A fitted model's guesses for real and hypothetical materials (not simulated directly):

* glassy Si34.7Ca3.4O40.2N21.7: ML-r2SCAN+rVV10 (remark: a learned potential made the glass) formation energy -2.3 eV per atom
* amorphous Al91In6Ga3 oxide: ML-r2SCAN+rVV10 (remark: a learned potential made the glass) formation energy -3.1 eV per atom
* melt-quenched amorphous cobalt-zirconium-iron (49 at.% Co, 27 at.% Zr and 24 at.% Fe): ML-r²SCAN (remark: a learned potential made the glass) formation energy 0.0 eV per atom
* glassy boron-tellurium-sulfur (59 at.% B, 27 at.% Te and 14 at.% S): ML-r2SCAN+rVV10 (remark: a learned potential made the glass) formation energy -0.1 eV per atom
* glassy C:H (65 at.% C and 35 at.% H, ρ = 1.997 g/cm³): ML-r2SCAN+rVV10 (remark: a learned potential made the glass) formation energy 0.2 eV per atom
* amorphous Ge46La19B19Ga16 oxide: ML-r2SCAN+rVV10 (remark: a learned potential made the glass) formation energy -2.3 eV per atom
* amorphous Si80As20 oxide: ML-r2SCAN+rVV10 (remark: a learned potential made the glass) formation energy -2.7 eV per atom
* glassy Si20B13.3Li8.3O46.7N11.7: ML-r2SCAN+rVV10 (remark: a learned potential made the glass) formation energy -2.4 eV per atom
* amorphous Si75Hf25 oxynitride with 50% N: ML-r2SCAN+rVV10 (remark: a learned potential made the glass) formation energy -2.1 eV per atom
* glassy tin-germanium-tellurium-sulfur (14 at.% Sn, 48 at.% Ge, 23 at.% Te and 15 at.% S): ML-r2SCAN+rVV10 (remark: a learned potential made the glass) formation energy 0.0 eV per atom
* glassy Al26.3P7.5Na5.5O60.8: ML-r2SCAN+rVV10 (remark: a learned potential made the glass) formation energy -3.0 eV per atom
* glassy SiB0.786 (ρ = 2.310 g/cm³): ML-r2SCAN+rVV10 (remark: a learned potential made the glass) formation energy 0.3 eV per atom